Estimates from a network trained on simulations for materials that may not exist (not first-principles results):

ML-DFT-r2SCAN run on cubic Os₂ZrSn in No. 225 finished: me* = 0.53 mₑ
ML-r2SCAN+rVV10 run on amorphous Al₀.₇₂Ti₀.₂₈O₁.₆₄ (remark: a learned potential made the glass) finished: Young's modulus E = 152 GPa
ML-DFT-r2SCAN run on orthorhombic Ba₄BiSbTe in No. 24 finished: optical permittivity ε_opt = 8.3
ML-DFT-r2SCAN run on tetragonal AcLaY₂S₄I₂F₂ in No. 99 finished: εs = 12.5